A fitted model's guesses for materials that may not exist (not calculations):

ML-DFT (r2SCAN) run on tetragonal Mn5CuSb3 [No. 129] finished: bulk modulus K = 62 GPa